{"formula": "KMgF₃(110)/Mo(110) interface", "xc": "ML-r2SCAN+rVV10 with HSE06 band edges", "electron barrier [eV]": 3.1}